Estimates from a network trained on simulations for possibly hypothetical materials (not simulated directly):

an ML model of a dielectric-dependent hybrid + spin-orbit coupling predicts that β-Al0.25In0.5Ga1.25O3/β-Al1.25In0.25Ga0.5O3, strained to β-AlIn0.25Ga0.75O3 (−201) (remark: this method failed a lab check) has a CBO (β-Al1.25In0.25Ga0.5O3 − β-Al0.25In0.5Ga1.25O3) of 0.8 eV.

an ML model of a dielectric-dependent hybrid + spin-orbit coupling gives β-Ga2O3/β-Al0.75In0.25GaS3 on β-Ga2O3(010) (remark: this method failed a lab check) a CBO (β-Al0.75In0.25GaS3 − β-Ga2O3) of 0.4 eV.